# Learned estimates of DFT results (not first-principles results)

I4/mmm TiH2(101) on Immm Li2PdO2(011) by ML-r2SCAN+rVV10 with HSE06 band edges (remark: this method failed a lab check) → electron Schottky barrier 1.00 eV
hexagonal Ra₃GdB₉O₁₈ (P6₃/m), neutral V_Ra, Ra-rich by ML-r²SCAN → formation energy 11.22 eV
Zr2N2S (P63/mmc), (0001) surface by ML-r²SCAN → valence band maximum below the vacuum level 6.65 eV
InP/Ga₀.₆₈₇₅In₀.₃₁₂₅As heterojunction (substrate: InAs₀.₄₃₇₅Sb₀.₅₆₂₅(001)) by ML-HSE06 + spin-orbit coupling (remark: this method failed a lab check) → hole barrier from InP into In₀.₃₁₂₅Ga₀.₆₈₇₅As -0.44 eV
tetragonal Pd₅AgSe (P4/mmm) by ML-r2SCAN+rVV10 → direction-averaged coefficient of linear thermal expansion (CLTE) at 300 K 13.5 ppm/°C
Sr3SiAs4 (Pnma), (101) surface by ML-r²SCAN → surface formation energy 0.59 J/m^2
LaY₀.₂₅Al₀.₇₅O₃/Sr₀.₅Pb₀.₅Sn₀.₅Ti₀.₅O₃ heterojunction (substrate: SrTiO₃(001)) by an ML model of a dielectric-dependent hybrid + spin-orbit coupling (remark: this method failed a lab check) → hole barrier from LaAl₀.₇₅Y₀.₂₅O₃ into Sr₀.₅Pb₀.₅Sn₀.₅Ti₀.₅O₃ -0.82 eV
tetragonal VSb₂Zn₃ (P4/mmm) by ML-r²SCAN → estimated VBM–CBM gap 0.00 eV
SiC₂N₄ (110)/ZrSe₃ (001) heterostructure, coincidence cell 2 by ML-r2SCAN+rVV10 with HSE06 band edges → hole barrier from SiC₂N₄ into ZrSe₃ -1.94 eV
orthorhombic LiTi₃Zn₃ (Cmmm) by ML-r²SCAN → shear modulus of elasticity 49.0 GPa
amorphous Zn67P33 oxide by ML-r²SCAN (remark: a learned potential made the glass) → dielectric constant κ (static) 9.2
hexagonal SrHg₂Ge₃S₆ (P-6m2), at 300 K by ML-r2SCAN+rVV10 → κ_L (isotopically pure) 1.27 W/m-K
Fm-3m NaF(100) on Pbcn MgTe2O5(110) by ML-r2SCAN+rVV10 (remark: this method failed a lab check) → ideal work of separation (W_sep) 0.38 J/m^2
Cr-B-Hf glass (15 at.% B and 11 at.% Hf, balance Cr) by ML-r²SCAN (remark: a learned potential made the glass) → mass density ρ_m 7.76 g/cc
monolayer WSi2N4 on Td-MoTe2 by ML-r2SCAN+rVV10 with HSE06 band edges (remark: this method failed a lab check) → electron Schottky barrier 1.68 eV
K4Cu3(HTaO4)2(TaO4)2 (P21/c) by ML-r²SCAN → formation energy -2.23 eV per atom